Estimates for ideal, clean interfaces

Within ML-estimated r²SCAN+rVV10, Fm-3m TbN(100) grown on Pnma BeAl2O4(101) is found to have a work of separation (WoS) of 1.87 J/m².

P4/mmm FePd(101) grown on P4/nmm InBi(102) was studied in ML-estimated r²SCAN+rVV10, where its work of separation (WoS) equals 1.76 J/m².

P4_2/mnm IrO2(100) grown on P6/mmm YCu5(11-21) was studied in ML-estimated r²SCAN+rVV10, where its work of separation (WoS) equals 3.41 J/m².

R-3c AlF3(10-14) grown on Fm-3m BaSe(100) was studied in ML-estimated r²SCAN+rVV10, where its work of separation (WoS) equals 0.45 J/m².

Fm-3m LaMg3(111) grown on I4/mmm Y2BiO2(001) was studied in ML-estimated r²SCAN+rVV10, where its work of separation (WoS) equals 2.32 J/m².

C2/m Gd3BiO3(100) grown on P-3m1 MgAl2C2(0001) was studied in ML-estimated r²SCAN+rVV10, where its work of separation (WoS) equals 1 J/m².

Within ML-estimated r²SCAN+rVV10, Rh(001) on RuB2(110) (ruthenium diboride structure) (remark: this method has passed no lab check, and failed one on pairs that react) is found to have an interfacial cleavage energy of 4.97 J/m².

Pm-3m Cu3Au(111) grown on P312 SrGeTeO6(0001) was studied in ML-estimated r²SCAN+rVV10 (remark: this method failed a lab check: work of separation), where its work of separation (WoS) equals 0.48 J/m².

Within ML-estimated r²SCAN+rVV10, P6_3/mmc Be(0001) grown on P6_3/mmc Sr(10-10) is found to have a work of separation (WoS) of 1.88 J/m².

P4/nmm PbClF(001) on P42/nmc ZrO2(001) was studied in ML-estimated r²SCAN+rVV10, where its work of separation (WoS) equals 0.31 J/m².

Within ML-estimated r²SCAN+rVV10, R-3m YOF(01-12) grown on Fd-3m Si(111) is found to have a work of separation (WoS) of 1.6 J/m².

Within ML-estimated r²SCAN+rVV10, Pm-3m LaSn3(110) grown on P2_1/c Pt5Se4(001) is found to have a work of separation (WoS) of 1.85 J/m².

Within ML-estimated r²SCAN+rVV10, Pm-3m ScPt(110) grown on Pna2_1 ZnGeN2(010) (remark: this method failed a lab check: work of separation) is found to have a work of separation (WoS) of 2.7 J/m².

Y-terminated YB2(0001) with a Ca(001) overlayer was studied in ML-estimated r²SCAN+rVV10 (remark: this method has passed no lab check, and failed one on pairs that react), where its interfacial cleavage energy equals 1.27 J/m².

Within ML-estimated r²SCAN+rVV10, R-3c IrF3(01-12) on P3121 AlPO4(10-10) is found to have a work of separation (WoS) of 1.57 J/m².

C2/c YNbO4(22-1) grown on F-43m GaP(111)B was studied in ML-estimated r²SCAN+rVV10, where its work of separation (WoS) equals 0.96 J/m².